Surrogate-model predictions

Formula; Symmetry; System; Theory; Remark; Result
ordered Hf0.5Zr0.5O2; No. 7; strontium-titanium pair (Sr_Hf–Ti_Zr), ordered mixed crystal; ML-estimated DFT-HSE06; -; binding energy for Sr_Hf^{-2} + Ti_Zr^{0} → (Sr_Hf–Ti_Zr)^{-2} (energy cost of separating the pair) 0.32 eV
Si; -; sodium-silicon pair (Na_i–Si_i); ML-predicted DFT-HSE06; -; binding energy for Fermi energy at the conduction band edge (energy cost of separating the pair) 1.23 eV
HfSiO4; I41/amd; Pd migration by the interstitial mechanism, zircon-type, charge +3; ML-DFT-r2SCAN; -; migration barrier 0.98 eV
CuAu-type In0.5Ga0.5As; -; rhenium-vacancy pair (Re_Ga–V_In), ordered mixed crystal; ML-DFT-HSE06; shallow levels aren't counted; (0/−1) thermodynamic transition level above the valence band edge 0.49 eV
3C-CSi; -; germanium-nickel pair (Ge_Si–Ni_C); surrogate DFT-HSE06; shallow levels aren't counted; (+1/0) thermodynamic transition level above the valence band edge 1.23 eV
Ag; -; silver-vacancy-assisted migration of silver-site arsenic; ML-DFT-r2SCAN; -; migration barrier 0.52 eV
monoclinic HfO2; -; bromine-niobium pair (Br_O–Nb_Hf); ML-DFT-HSE06; shallow levels aren't counted; (+1/0) thermodynamic transition level above the valence band edge 4.04 eV
cubic diamond (C); -; ruthenium-sulfur pair (Ru_C–S_C); ML-predicted DFT-HSE06; shallow levels aren't counted; (+1/0) thermodynamic transition level above the valence band edge 2.98 eV
CaF2; No. 225; bromine-hafnium pair (Br_F–Hf_Ca); estimated DFT-HSE06; -; binding energy for Br_F^{0} + Hf_Ca^{-1} → (Br_F–Hf_Ca)^{-1} (energy cost of separating the pair) 1.05 eV
wurtzite ZnO; P63mc; C on O's site next to interstitial Li; surrogate DFT-HSE06; -; binding energy for C_O^{0} + Li_i^{+1} → (C_O–Li_i)^{+1} (energy cost of separating the pair) 0.2 eV
2H-Se2W; -; silver-fluorine pair (Ag_W–F_i); ML-estimated DFT-HSE06; -; binding energy for Ag_W^{+1} + F_i^{-1} → (Ag_W–F_i)^{0} (energy cost of separating the pair) 0.65 eV
hexagonal La2O3; No. 164; silver-hafnium pair (Ag_La–Hf_La); estimated DFT-HSE06; -; binding energy for Ag_La^{0} + Hf_La^{+1} → (Ag_La–Hf_La)^{+1} (energy cost of separating the pair) 0.47 eV
beta-N4Si3; No. 176; potassium-nitrogen pair (K_Si–N_i); surrogate DFT-HSE06; -; binding energy for K_Si^{-1} + N_i^{0} → (K_Si–N_i)^{-1} (energy cost of separating the pair) 2.66 eV
rutile O2Sn; -; aluminum-lithium pair (Al_Sn–Li_i); estimated DFT-HSE06; shallow levels aren't counted; (+1/0) thermodynamic transition level above the valence band edge 0.35 eV
GaSb; -; germanium-nitrogen pair (Ge_Ga–N_Sb); ML-DFT-HSE06; shallow levels aren't counted; (+1/0) thermodynamic transition level above the valence band edge 0.51 eV
m-O2Zr; -; hafnium-phosphorus pair (Hf_Zr–P_O); surrogate DFT-HSE06; -; binding energy for Hf_Zr^{0} + P_O^{+3} → (Hf_Zr–P_O)^{+3} (energy cost of separating the pair) 0.1 eV
low quartz (O2Si); -; barium-oxygen pair (Ba_Si–O_i); surrogate DFT-HSE06; -; binding energy for Ba_Si^{+1} + O_i^{0} → (Ba_Si–O_i)^{+1} (energy cost of separating the pair) 2.73 eV
Au; -; gold-vacancy-assisted migration of gold-site tantalum; estimated DFT-r2SCAN; -; migration barrier 1.19 eV
bixbyite In2O3; No. 206; carbon-hydrogen pair (C_i–H_i); surrogate DFT-HSE06; -; binding energy for C_i^{0} + H_i^{+1} → (C_i–H_i)^{+1} (energy cost of separating the pair) 0.94 eV
α-quartz GeO2; -; hafnium-titanium pair (Hf_Ge–Ti_Ge); estimated DFT-HSE06; -; binding energy for neutral pair from neutral constituents (energy cost of separating the pair) 0.05 eV
AsGa; -; arsenic-titanium pair (As_Ga–Ti_Ga); ML-DFT-HSE06; -; binding energy for Fermi energy at the conduction band edge (energy cost of separating the pair) 0.21 eV
Ge; -; carbon-chlorine pair (C_Ge–Cl_i); ML-predicted DFT-HSE06; -; binding energy for neutral pair from neutral constituents (energy cost of separating the pair) 0.55 eV
Ti; No. 194; titanium-vacancy-assisted migration of titanium-site lanthanum, hcp; estimated DFT-r2SCAN; -; migration barrier 1.1 eV
cubic BN; -; zirconium-zirconium pair (Zr_B–Zr_B); ML-predicted DFT-HSE06; shallow levels aren't counted; (0/−1) thermodynamic transition level above the valence band edge 5.13 eV
MoS2; P63/mmc; Cu migration by the interstitial mechanism, bulk 2H, charge +2; ML-DFT-r2SCAN; -; migration barrier 0.57 eV
GaInO4Zn; No. 10; lanthanum-lithium pair (La_In–Li_Zn), ordered mixed crystal; estimated DFT-HSE06; -; binding energy for Fermi energy at the valence band edge (energy cost of separating the pair) 0.1 eV
rutile O2Ti; No. 136; bromine-vacancy pair (Br_O–V_O); estimated DFT-HSE06; -; binding energy for Fermi energy at mid-gap (energy cost of separating the pair) 0.31 eV
AlN; -; silicon-tellurium pair (Si_Al–Te_N); ML-predicted DFT-HSE06; shallow levels aren't counted; (+1/0) thermodynamic transition level above the valence band edge 4.31 eV
GaP; -; magnesium-chlorine pair (Mg_Ga–Cl_i); ML-predicted DFT-HSE06; -; binding energy for Mg_Ga^{-1} + Cl_i^{+1} → (Mg_Ga–Cl_i)^{0} (energy cost of separating the pair) 0.87 eV
sinoite (N2OSi2); -; rhenium-tellurium pair (Re_Si–Te_N); estimated DFT-HSE06; -; binding energy for Re_Si^{+2} + Te_N^{+1} → (Re_Si–Te_N)^{+3} (energy cost of separating the pair) -0.77 eV
GaN; -; strontium-yttrium pair (Sr_Ga–Y_Ga); estimated DFT-HSE06; shallow levels aren't counted; (+1/0) thermodynamic transition level above the valence band edge 0.31 eV
α-Al2O3; -; phosphorus-zirconium pair (P_O–Zr_Al); ML-predicted DFT-HSE06; -; binding energy for neutral pair from neutral constituents (energy cost of separating the pair) 3.5 eV